A fitted model's guesses for possibly hypothetical materials (not calculations).

ML-r²SCAN+rVV10 run on AgRbSe3 [C2/c], (130) surface plane finished: ionisation energy = 4.35 eV
ML-r²SCAN+U+rVV10 run on KNi2GeO7As [R-3], (0001) surface plane finished: ionisation energy = 4.41 eV
ML-r²SCAN+rVV10 run on AgCs3S2 [R-3c], (01-12) surface plane finished: ionisation energy = 2.90 eV
ML-r²SCAN run on ZnMgS2 [I-42d], (102) surface finished: ionisation energy = 6.50 eV
ML-r²SCAN run on Ag2Rh2TiS6 [C2/m], (010) surface finished: ionisation energy = 5.73 eV
ML-r²SCAN run on mercury tetrathiocyanatocobaltate [I-4], (116) surface plane finished: ionisation energy = 6.42 eV
ML-r²SCAN run on ReCaTlO5 [Cmcm], (100) surface plane finished: ionisation energy = 6.21 eV
ML-r²SCAN+rVV10 run on Ca2GeS4 [Ama2], (120) surface plane finished: ionisation energy = 5.97 eV
ML-r²SCAN+rVV10 run on Ti7SbAsPb7Se24 [P21], (001) surface plane finished: ionisation energy = 5.19 eV
ML-r²SCAN+D4 run on Ag3Y2LaF12 [P3], (0001) surface plane finished: ionisation energy = 6.43 eV
ML-r²SCAN+U+rVV10 run on MgSiO3 [P21/m], (100) surface finished: ionisation energy = 7.44 eV
ML-r²SCAN run on Tl6Sr7Sb4O23 [P21], (101) surface plane finished: ionisation energy = 4.77 eV
ML-r²SCAN+U run on Ag2CaF4 [Cmmm], (010) surface plane finished: ionisation energy = 6.49 eV
ML-r²SCAN run on BaCdBeSeO4F4 [I-4m2], (100) surface plane finished: ionisation energy = 8.13 eV
ML-r²SCAN+U run on Ni3CuZn2F12 [Cc], (33-1) surface plane finished: ionisation energy = 7.52 eV
ML-GGA-PBEsol run on WCaCuO4 [Cmcm], (010) surface plane finished: ionisation energy = 4.53 eV
ML-r²SCAN+U run on Pb6CrMn3O13 [R-3], (11-20) surface plane finished: ionisation energy = 4.42 eV
ML-r²SCAN+rVV10 run on Cs2CaS2 [Ibam], (010) surface finished: ionisation energy = 3.60 eV
ML-r²SCAN run on RuMgSe2 [P-3m1], (01-12) surface plane finished: ionisation energy = 4.15 eV
ML-r²SCAN+rVV10 run on BAsS3 [P21/c], (100) surface plane finished: ionisation energy = 6.18 eV
ML-r²SCAN run on Ir8Sr7Ba7O30 [Pmm2], (121) surface plane finished: ionisation energy = 3.58 eV
ML-r²SCAN run on C3H6ClN3O4 [P1], (10-2) surface plane finished: ionisation energy = 6.61 eV
ML-r²SCAN+U run on SnHf2O6 [C2/m], (10-1) surface plane finished: ionisation energy = 7.24 eV
ML-r²SCAN run on MoCa3N4 [P-1], (010) surface plane finished: ionisation energy = 3.09 eV